Surrogate-model predictions

formula	functional	remark	work of separation [J/m²]
D03 LaMg3(111) on top of α-V3S(101)	estimated r²SCAN+rVV10	-	2.4
P-3m1 Nd2O2S(0001) on R-3m RbHoO2(10-14)	estimated r²SCAN+rVV10	-	0.9
hexagonal HfB2(11-20) on top of cubic Yb(100)	estimated r²SCAN+rVV10	-	2.7
cubic TbHg(110) on top of cubic Si(110)	estimated r²SCAN+rVV10	this method failed a lab check: work of separation	2.6